Estimates for ideal, clean interfaces

With ML-predicted r2SCAN+rVV10, we obtain for a film of trigonal CaI2(0001) on hexagonal CaIn2P2(0001) an interface separation energy of 0.3 J m⁻².